ML estimates for possibly hypothetical materials (not simulated directly).

[ML-r2SCAN+rVV10] monolayer MoSe2 in contact with NiSi2(110): unrelaxed work of separation = 0.37 J/m²
[ML-DFT (r2SCAN)] Li9Mg2NiSb3O15 (P-1), 300 K: isotopically pure lattice thermal conductivity = 4.5 W/(m K)
[ML-DFT (r2SCAN)] palladium containing dissolved antimony at 750 kelvin: free energy of segregation to grain boundaries = -0.35 eV
[ML-hybrid DFT (HSE06)] Y3Co2W5N5O15 (P41): estimated band gap = 2.78 eV